# Estimates from a network trained on simulations for known or invented materials (not calculations)

[ML-r²SCAN with spin–orbit coupling] NaSb34H32SeO12 in C2/c: r2SCAN E_g w/ SOC = 0.32 eV
[ML-r2SCAN meta-GGA] mercury pyroantimonate (Hg2Sb2O7) in #74: electron-polaron binding energy E_b = 57 meV